Ga14P11N7O34 [Fd-3m]
functional: ML-r2SCAN + spin-orbit coupling
spin-splitting coefficient α for conduction electrons: 0.000 eV Å

Cl3CsRb2 [No. 71]
functional: ML-r2SCAN + spin-orbit coupling
spin-splitting coefficient α for conduction electrons: 0.000 eV Å

Ge5OSe4 [No. 14]
functional: ML-r2SCAN + spin-orbit coupling
spin-splitting coefficient α for conduction electrons: 0.000 eV Å

In2O6Te [No. 58]
functional: ML-r2SCAN + spin-orbit coupling
spin-splitting coefficient α for conduction electrons: 0.000 eV Å